Estimated by a model fitted to DFT

* TiW (110) (Fd3̄m) [bcc (110)]/Cu₂CdGeTe₄ (001) (I4̄2m): estimated r²SCAN+rVV10 (remark: this method failed a lab check: work of separation) work of separation 2.66 J/m2
* PtSn₂ (110) (Fm3̄m)/ZnSiAs₂ (110) (I4̄2d): estimated r²SCAN+rVV10 (remark: this method failed a lab check: work of separation) work of separation 0.93 J/m2
* Ti₂AlN (0001) (P6₃/mmc)/CsCuO (110) (Cmcm): estimated r²SCAN+rVV10 (remark: this method failed a lab check: work of separation) work of separation 0.63 J/m2
* Rh (111) (Fm3̄m)/CuInSe₂ (101) (I4̄2d): estimated r²SCAN+rVV10 (remark: this method failed a lab check: work of separation) work of separation 2.08 J/m2
* Be (0001) (P6₃/mmc)/CoAl (110) (Pm3̄m): estimated r²SCAN+rVV10 work of separation 3.92 J/m2
* Sb₂Te (0001) (P3̄m1)/Ta₃S₂ (010) (Aem2): estimated r²SCAN+rVV10 work of separation 0.27 J/m2
* P4/mmm TaRu(110) on I41/amd YSi2(103): estimated r²SCAN+rVV10 work of separation 3.44 J/m2
* Im-3m Cr(111) on Pm-3m Sr3SnO(100): estimated r²SCAN+rVV10 work of separation 1.8 J/m2